Machine-learning estimates for real and hypothetical materials:

P-6m2 WC(10-10) on R-3m TeCoO2(01-12) / ML-r²SCAN+rVV10 (remark: this method failed a lab check) / W$_{sep}$ 2.03 J m⁻²
Cs2AlClF6 (Fm-3m) / ML-r²SCAN+U and HSE06 / static k value 5.75
amorphous Ba$_{22.3}$P$_{11.6}$Ca$_{7.4}$O$_{58.7}$ / ML-r²SCAN+rVV10 (remark: a learned potential made the glass) / Young's modulus E 44.5 GPa
tetragonal SrCdF$_4$ (I4$_1$/amd) / ML-DFT (r2SCAN) / static k value 8.0
orthorhombic TiO$_2$ (Pbcn), cobalt dopant on a titanium site / ML-hybrid DFT (HSE06) (remark: further charges may be stable) / acceptor level (0/1−) above E$_v$ 1.17 eV
tetragonal Ni$_4$Be$_3$Al (P4/mmm), (101) surface plane / ML-RPBE / work function Φ 4.34 eV
monoclinic Rb$_2$O$_2$F (C2/m), (31$\bar{2}$) surface plane / ML-DFT (r2SCAN) / VBM depth below vacuum 2.97 eV
tetragonal Ca$_3$Sn$_2$O$_5$S$_2$ (P4/mmm) / ML-r²SCAN+rVV10, averaged at 300 K / average effective mass of holes 1.23 mₑ
interface of PbHf$_x$Ti$_{1-x}$O$_3$ (x = 0.75) with Sr$_x$Pb$_{1-x}$SnO$_3$ (x = 0.5) on a (001) SrSnO$_3$ substrate / an ML model of a dielectric-dependent hybrid with spin–orbit coupling (remark: this method failed a lab check) / conduction band discontinuity ΔE$_c$ (positive if higher in the second layer) -0.36 eV
amorphous Si94Ca6 oxynitride with 37% N / ML-r²SCAN+rVV10 (remark: a learned potential made the glass) / E$_{form}$ -2.19 eV atom⁻¹
tetragonal Ba$_4$La$_2$NbNi$_3$Ir$_4$O$_{20}$ (I$\bar{4}$) / ML-r²SCAN+U / plasma energy 0.88 eV
triclinic CaMo$_3$Se$_4$ (P$\bar{1}$) / ML-DFT (r2SCAN) / electron band mass 1.27 mₑ
tetragonal Sr$_3$SbP (P$\bar{4}$2$_1$m), for T = 300 K / ML-DFT (r2SCAN) / k$_L$ (no isotope scattering) 1.04 W m⁻¹ K⁻¹
orthorhombic Ca$_2$HfO$_4$ (Pbam), interstitial oxygen / ML-r²SCAN with HSE06 band edges (remark: further charges may be stable) / donor level (1+/0) above E$_v$ 0.83 eV
monoclinic MgMoO$_4$ (P2/c), vacancy-mediated magnesium self-diffusion, ion charge: 2, path: the easiest / ML-HSE06 on a learned potential's paths / migration energy barrier 1.52 eV
CdB2Se3S (P1), at 300 K / ML-DFT (r2SCAN) / k$_L$ (no isotope scattering) 5.6 W m⁻¹ K⁻¹
cubic Mg$_{27}$PoS$_{26}$ (F$\bar{4}$3m) / ML-DFT (r2SCAN) / electronic part of the relative permittivity at the r²SCAN level 3.94
tetragonal NdInCaO$_4$ (P4/nmm), (001) surface plane / ML-DFT (r2SCAN) / surface energy γ 0.89 J m⁻²
cubic PbTe(100) on top of hexagonal YGa$_2$(11$\bar{2}$0) / ML-r²SCAN+rVV10 (remark: this method failed a lab check) / W$_{sep}$ 1.11 J m⁻²
tetragonal Cs$_3$Ca$_2$Cl$_7$ (I4/mmm) / ML-r²SCAN+rVV10 / hole effective mass 6.2 mₑ
amorphous Si$_{23.1}$Zr$_{14.7}$O$_{35.5}$N$_{26.7}$ / ML-r²SCAN+rVV10 (remark: a learned potential made the glass) / gravimetric density 3.90 g cm⁻³
RhMg2 (P4/mmm), (111) surface / ML-DFT (r2SCAN) / surface energy γ 1.31 J m⁻²
orthorhombic HfO$_2$ (Pbca), hafnium monovacancy / ML-r²SCAN with HSE06 band edges (remark: further charges may be stable) / acceptor level (0/1−) above E$_v$ 1.50 eV
α-Li$_2$O(111)/orthorhombic InBr(010) heterojunction, fit 2 / ML-r²SCAN+rVV10 with HSE06 band edges / valence band discontinuity ΔE$_v$ (positive if higher in the film) -1.10 eV